Estimated by a model fitted to DFT

{"compound": "wurtzite AlN", "system": "complex of substitutional Ga on the N sublattice and Te substituting for N", "method": "ML-predicted HSE06", "remark": "shallow levels aren't counted", "(+4/+3) level measured from the valence band maximum [eV]": 0.4}
{"compound": "silicon", "system": "nearest-neighbour pair of Zn on the Si sublattice and one Be atom in place of a host Si atom", "method": "ML-estimated HSE06", "remark": "shallow levels aren't counted", "ε(0/-1) referenced to the valence band edge [eV]": 0.2}